Estimates for ideal, clean interfaces

1. Nb5Ge3 (110)/YMg (100): surrogate r2SCAN+rVV10 work of separation 2.74 J m⁻²
2. TiGe2 (010)/cubic C (100): surrogate r2SCAN+rVV10 (remark: this method failed a lab check: work of separation) work of separation 2.78 J m⁻²
3. Rh (111)/TiRu (110): surrogate r2SCAN+rVV10 work of separation 5.37 J m⁻²
4. Ge (100)/MgSb2O6 (100): surrogate r2SCAN+rVV10 work of separation 1.64 J m⁻²
5. Hf (10-10)/tetragonal ZrO2 (101): surrogate r2SCAN+rVV10 (remark: this method failed a lab check: work of separation) work of separation 2.28 J m⁻²
6. Ag2BaGeS4 (110)/AgScSe2 (10-12): surrogate r2SCAN+rVV10 work of separation 0.87 J m⁻²
7. Sr2NI (0001)/Sr2PdO3 (001): surrogate r2SCAN+rVV10 work of separation 0.26 J m⁻²
8. Pbcn Rh2O3(010) on R-3c NdAlO3(11-20): surrogate r2SCAN+rVV10 work of separation 2.45 J m⁻²
9. Ta5Si3 (110)/HgCdO2 (11-1): surrogate r2SCAN+rVV10 (remark: this method failed a lab check: work of separation) work of separation 3.75 J m⁻²
10. TaNi2 (001)/HoTl (100): surrogate r2SCAN+rVV10 work of separation 3.67 J m⁻²
11. Ir (100)/YbHg (111): surrogate r2SCAN+rVV10 work of separation 3.45 J m⁻²
12. Ni3Sn4 (001)/RbN3 (001): surrogate r2SCAN+rVV10 (remark: this method failed a lab check: work of separation) work of separation 0.51 J m⁻²